Surrogate-model predictions

According to ML-estimated r²SCAN+rVV10, I4/m Nb4N5(001) on P2/c MgWO4(010) (remark: this method failed a lab check: work of separation) has a work of separation of 1.25 J/m².